# ML estimates (not calculations)

We ran ML-r2SCAN+rVV10 on orthorhombic Al2PtK2 (space group Cmcm, #63) (remark: without LO-TO splitting) and found that its highest Γ-point phonon frequency is 412 1/cm.
When Lu2TiO5 (space group Pnma) is calculated with ML-DFT-r2SCAN (remark: without LO-TO splitting), the highest Γ-point phonon frequency is 847 1/cm.
We ran ML-r2SCAN+U on triclinic FeMg7Si4O16 (space group P-1, #2) (remark: without LO-TO splitting) and found that its highest Γ-point phonon frequency is 1002 1/cm.
When monoclinic RuBiO4 (space group Pc, #7) is calculated with ML-DFT-r2SCAN (remark: without LO-TO splitting), the highest Γ-point phonon frequency is 723 1/cm.